Estimates for ideal, clean interfaces

At the ML-predicted r²SCAN+rVV10 level, Al4CO4(010)/TiO2(100) [P42/mnm] shows a work of separation of 1.1 J/m². At the ML-predicted r²SCAN+rVV10 level, CoPt(100)/Bi2Al4O9(001) (remark: this method failed a lab check: work of separation) shows a work of separation of 1 J/m². At the ML-predicted r²SCAN+rVV10 level, Zr5Te6(10-11)/Ba2In2O5(100) (remark: this method failed a lab check: work of separation) shows a work of separation of 2.6 J/m². According to ML-predicted r²SCAN+rVV10, Ba3P14(010)/SnO2(110) has a work of separation of 1.1 J/m². According to ML-predicted r²SCAN+rVV10, Fm-3m Yb(100) on P63/mcm Nb5N6(10-10) has a work of separation of 3.2 J/m². At the ML-predicted r²SCAN+rVV10 level, Fd-3m Bi2Ru2O7(110) on F-43m VFeSb(110) (remark: this method failed a lab check: work of separation) shows a work of separation of 2.7 J/m². According to ML-predicted r²SCAN+rVV10, CaIn2P2(0001)/YF3(101) has a work of separation of 0.6 J/m². At the ML-predicted r²SCAN+rVV10 level, I4/m Nb5Se4(110) on R-3c Al2O3(01-12) (remark: this method failed a lab check: work of separation) shows a work of separation of 0.8 J/m². According to ML-predicted r²SCAN+rVV10, PrHg(111)/Ta5N6(0001) has a work of separation of 3.2 J/m². According to ML-predicted r²SCAN+rVV10, Cr(110)/AgInSe2(110) (remark: this method failed a lab check: work of separation) has a work of separation of 2.1 J/m². According to ML-predicted r²SCAN+rVV10, MnAl(001)/PtGe(011) has a work of separation of 2.8 J/m². At the ML-predicted r²SCAN+rVV10 level, 4H SiC(10-10)/Ba2HfS4(001) shows a work of separation of 1.1 J/m². At the ML-predicted r²SCAN+rVV10 level, Mg2GeO4(110)/TiCoSb(110) shows a work of separation of 2.3 J/m². According to ML-predicted r²SCAN+rVV10, R-3m CuAlO2(01-12) on I-42m Cu2CdGeSe4(001) has a work of separation of 0.6 J/m². According to ML-predicted r²SCAN+rVV10, ZnGa2O4(001) (spinel structure) covered by AgMg(110) (remark: this method failed a lab check: a work of adhesion's change between two substrates) has a work of separation of 1.3 J/m². At the ML-predicted r²SCAN+rVV10 level, P63/mcm Sc5Ge3(10-11) on P63/mmc Ru(0001) shows a work of separation of 3.4 J/m².